Estimated by a model fitted to DFT

β-Ga2O3 [C2/m], W_Ga substitutional defect in the first coordination shell of Cl at a site normally held by O; ML-predicted HSE06 (remark: shallow levels aren't counted); +2/+1 thermodynamic level below the CBM 1.23 eV
zinc-blende GaSb, Hf on Ga's site next to interstitial Be; ML-HSE06 (remark: shallow levels aren't counted); location of ε(+1/-1) above the valence band edge 0.76 eV